- LiNbO3-type MgSnO₃, aluminum-on-tin substitution (Al_{Sn}): ML-r²SCAN with HSE06 band edges (remark: further charges may be stable) (-/0) level relative to the valence band maximum 1.57 eV
- NaOCN (R3m, no. 160), (11-20) surface plane: ML-r²SCAN+U+rVV10 valence band maximum below the vacuum level 5.60 eV
- amorphous Sr59Si41 oxynitride with 40% N: ML-r2SCAN (remark: a learned potential made the glass) estimated Eg (with band tails) 2.36 eV
- Zr₂TiHg₆O₁₂ (P4₃22, no. 95), (100) surface plane: ML-r2SCAN valence band maximum below the vacuum level 6.26 eV
- La₁₈Cu₁₄Ag₂Pd₃Ru₃ (P-1, no. 2): ML-r2SCAN plasma energy ħω_p 2.01 eV
- amorphous Zr74P26 oxide: ML-r²SCAN+rVV10 (remark: a learned potential made the glass) density (d) 4.60 g/cm^3
- 1L-h-BN on a Mo(110) electrode: ML-r²SCAN+rVV10 with HSE06 band edges (remark: this method failed a lab check) electron barrier height 2.07 eV
- Pb(111)/scheelite-structured LiYF₄(112) stack: ML-r²SCAN+rVV10 (remark: this method failed a lab check) interfacial cleavage energy 0.26 J m-2